SrCe3Te3I2 (space group P3m1, no. 156) was studied in ML-r²SCAN+rVV10, where its bulk modulus B0 equals 26.4 GPa.
Re(0001) on top of α-silicon nitride-type Si3N4(0001) was studied in ML-r²SCAN+rVV10 with HSE06 band edges, where its ΦBn equals 3.95 eV.
BP(111)B (F-43m) on SiO2(101) (P41212) was studied in ML-r²SCAN+rVV10 (remark: this method failed a lab check), where its work of separation equals 2.31 J m⁻².
Within ML-r²SCAN+rVV10, single-layer BiOCl supported on WSi2(110) is found to have an unrelaxed interfacial cleavage energy of 0.50 J m⁻².
Sr2TeBr2 (01-12) (space group R-3m, no. 166) (from the bulk band edges) was studied in ML-HSE, where its valence band maximum below the vacuum level equals 5.71 eV.
ScGa2 on InGaAs2(001) was studied in ML-r²SCAN with HSE06 band edges (remark: this method failed a lab check), where its ΦBn equals -0.25 eV.
Within ML-r²SCAN+rVV10, ZnCr2O4(100) (Fd-3m) on HfZrO4(001) (P21) [ferroelectric hafnia (100)] (remark: this method failed a lab check) is found to have a work of separation of 2.98 J m⁻².
Within ML-r²SCAN on a learned potential's paths, N migration by the interstitial mechanism in Ti12Mo4N15 (space group P4/mmm) (path: the easiest) is found to have a migration energy of 1.68 eV.
Li3N(11-20) (P6/mmm) contacted by TaB2(0001) (P6/mmm) was studied in ML-r²SCAN+rVV10 with HSE06 band edges (remark: this method failed a lab check), where its ΦBn equals 0.27 eV.
Within ML-r²SCAN, Zr3Tl (112) (space group I4/mmm, no. 139) is found to have a WF of 4.07 eV.
Within ML-r²SCAN+rVV10, SrLa2O2 (space group I4/mmm, no. 139) is found to have an E_f of -2.46 eV per atom.
Within ML-r²SCAN, CaIr on amorphous Al2O3 with 2 O/nm² between them (remark: a learned potential made the glass; this method failed a lab check) is found to have an effective work function of 3.34 eV.